Estimates from a network trained on simulations for known or invented materials

1. C$_3$Ga$_8$N$_4$ in R-3m: ML-DFT (r2SCAN) average linear thermal expansivity at T = 300 K 5.5 ×10⁻⁶ K⁻¹
2. AlNbTi$_8$Zn$_3$ in F-43m: ML-r2SCAN, quasi-harmonic to first order r²SCAN orientation-averaged coefficient of linear thermal expansion at 300 K 8.6 ×10⁻⁶ K⁻¹
3. AuGaZr$_3$ in Pm-3m: ML-DFT (r2SCAN) average linear thermal expansivity at T = 300 K 8.5 ×10⁻⁶ K⁻¹
4. Au3Zn in I4/mmm: ML-DFT (r2SCAN) average linear thermal expansivity at T = 300 K 19.5 ×10⁻⁶ K⁻¹
5. Ba$_7$CaCu$_8$Ge$_8$ in I4mm: ML-DFT (r2SCAN) average linear thermal expansivity at T = 300 K 16.5 ×10⁻⁶ K⁻¹
6. Al$_{18}$CaHf$_2$Mg$_2$ in Fd-3m: ML-DFT (r2SCAN) average linear thermal expansivity at T = 300 K 14.2 ×10⁻⁶ K⁻¹
7. Sm in Fm-3m: ML-r2SCAN, quasi-harmonic to first order r²SCAN orientation-averaged coefficient of linear thermal expansion at 300 K 8.9 ×10⁻⁶ K⁻¹
8. ScAu3Al in C2/m: ML-r2SCAN, quasi-harmonic to first order r²SCAN orientation-averaged coefficient of linear thermal expansion at 300 K 13.8 ×10⁻⁶ K⁻¹
9. AsCdPSn in P-3: ML-r2SCAN, quasi-harmonic to first order r²SCAN orientation-averaged coefficient of linear thermal expansion at 300 K 6.2 ×10⁻⁶ K⁻¹
10. F$_2$K$_2$O$_5$Pa$_2$ in I4/mmm: ML-r2SCAN, quasi-harmonic to first order r²SCAN orientation-averaged coefficient of linear thermal expansion at 300 K 11.0 ×10⁻⁶ K⁻¹
11. HfYGa2 in P2/m: ML-r2SCAN, quasi-harmonic to first order r²SCAN orientation-averaged coefficient of linear thermal expansion at 300 K 10.3 ×10⁻⁶ K⁻¹
12. Hf2SiMg3 in P-4m2: ML-r2SCAN, quasi-harmonic to first order r²SCAN orientation-averaged coefficient of linear thermal expansion at 300 K 11.7 ×10⁻⁶ K⁻¹
13. CHf$_2$Te in R3m: ML-r2SCAN+rVV10, quasi-harmonic to first order r²SCAN orientation-averaged coefficient of linear thermal expansion at 300 K 7.2 ×10⁻⁶ K⁻¹
14. Gd$_3$N$_{11}$Si$_6$ in P4bm: ML-r2SCAN, quasi-harmonic to first order r²SCAN orientation-averaged coefficient of linear thermal expansion at 300 K 3.6 ×10⁻⁶ K⁻¹
15. InN$_3$Ti$_4$ in P6$_3$/mmc: ML-DFT (r2SCAN) average linear thermal expansivity at T = 300 K 7.7 ×10⁻⁶ K⁻¹
16. Hg3ZnSe4 in P-43m: ML-r2SCAN+rVV10 average linear thermal expansivity at T = 300 K 5.0 ×10⁻⁶ K⁻¹